Estimates from a network trained on simulations for possibly hypothetical materials (not calculations).

Within ML-r2SCAN+rVV10, a-Al$_{19.2}$Zr$_{13.9}$Hf$_{5.3}$Si$_{2.5}$O$_{33.1}$N$_{26}$ (remark: a learned potential made the glass) is found to have a ρ of 5.1 g/cm³.

Within ML-r2SCAN+rVV10, amorphous germanium-silicon-selenium (32 at.% Ge, 29 at.% Si and 39 at.% Se) (remark: a learned potential made the glass) is found to have a ρ of 4.0 g/cm³.

amorphous Al57Si25P18 oxide was studied in ML-r2SCAN+rVV10 (remark: a learned potential made the glass), where its ρ equals 2.6 g/cm³.

a-Ti$_{25.8}$Si$_{12.7}$O$_{30.8}$N$_{30.8}$ was studied in ML-r2SCAN+rVV10 (remark: a learned potential made the glass), where its ρ equals 3.7 g/cm³.

Within ML-r2SCAN+rVV10, a-Bi-Si-Al-O (cation ratio Bi:Si:Al = 66:26:8) (remark: a learned potential made the glass) is found to have a ρ of 7.0 g/cm³.

Within ML-r2SCAN+rVV10, amorphous Hf18As15Nb10Pb57 (remark: a learned potential made the glass) is found to have a ρ of 9.6 g/cm³.

amorphous indium-arsenic (32 at.% In and 68 at.% As) was studied in ML-r2SCAN+rVV10 (remark: a learned potential made the glass), where its ρ equals 5.9 g/cm³.

a-Al-La-P-O (cation ratio Al:La:P = 67:18:15) was studied in ML-r2SCAN+rVV10 (remark: a learned potential made the glass), where its ρ equals 3.7 g/cm³.

a-Mg$_{28.5}$Si$_{18.2}$O$_{29.8}$N$_{23.4}$ was studied in ML-r2SCAN+rVV10 (remark: a learned potential made the glass), where its ρ equals 2.9 g/cm³.

Within ML-r2SCAN+rVV10, a-(Si$_{0.42}$Ti$_{0.37}$Zr$_{0.21}$)O$_{2}$ (remark: a learned potential made the glass) is found to have a ρ of 3.4 g/cm³.

amorphous gallium-antimony-selenium (52 at.% Ga, 12 at.% Sb and 36 at.% Se) was studied in ML-r2SCAN+rVV10 (remark: a learned potential made the glass), where its ρ equals 5.2 g/cm³.

Within ML-r2SCAN+rVV10, amorphous arsenic-antimony-tellurium-sulfur (9 at.% As, 35 at.% Sb, 46 at.% Te and 10 at.% S) (remark: a learned potential made the glass) is found to have a ρ of 5.6 g/cm³.

Within ML-r2SCAN+rVV10, amorphous Zn43Sn35In22 oxide (remark: a learned potential made the glass) is found to have a ρ of 6.4 g/cm³.

Within ML-r2SCAN+rVV10, amorphous Si46Y24Cr24W6 oxide (remark: a learned potential made the glass) is found to have a ρ of 3.8 g/cm³.

a-Al-Mg-Zn-O (cation ratio Al:Mg:Zn = 59:31:10) was studied in ML-r2SCAN+rVV10 (remark: a learned potential made the glass), where its ρ equals 3.2 g/cm³.

amorphous N49W31Zn20 oxide was studied in ML-r2SCAN+rVV10 (remark: a learned potential made the glass), where its ρ equals 4.7 g/cm³.

a-Si$_{38.4}$Zr$_{1.2}$O$_{23}$N$_{37.5}$ was studied in ML-r2SCAN+rVV10 (remark: a learned potential made the glass), where its ρ equals 2.9 g/cm³.

Within ML-r2SCAN+rVV10, a-Si$_{34.1}$Y$_{5.5}$Mg$_{2.5}$O$_{16.2}$N$_{41.7}$ (remark: a learned potential made the glass) is found to have a ρ of 3.3 g/cm³.

amorphous aluminum-germanium-phosphorus-selenium (18 at.% Al, 25 at.% Ge, 11 at.% P and 46 at.% Se) was studied in ML-r2SCAN+rVV10 (remark: a learned potential made the glass), where its ρ equals 4.2 g/cm³.

iron-cobalt-boron metallic glass (61 at.% Fe, 11 at.% Co and 28 at.% B) was studied in ML-r2SCAN (remark: a learned potential made the glass), where its ρ equals 7.3 g/cm³.

Within ML-r2SCAN+rVV10, amorphous tin-germanium-arsenic-tellurium (10 at.% Sn, 43 at.% Ge, 27 at.% As and 20 at.% Te) (remark: a learned potential made the glass) is found to have a ρ of 5.5 g/cm³.

amorphous Na42Ni36Ba22 oxide was studied in ML-r2SCAN+rVV10 (remark: a learned potential made the glass), where its ρ equals 4.5 g/cm³.

Within ML-r2SCAN+rVV10, a-Zr-Ta-Mg-O (cation ratio Zr:Ta:Mg = 64:23:13) (remark: a learned potential made the glass) is found to have a ρ of 6.0 g/cm³.

Within ML-r2SCAN+rVV10, amorphous B/Mg-doped HfO$_{2}$ (14 cation % B and 10 cation % Mg) (remark: a learned potential made the glass) is found to have a ρ of 8.3 g/cm³.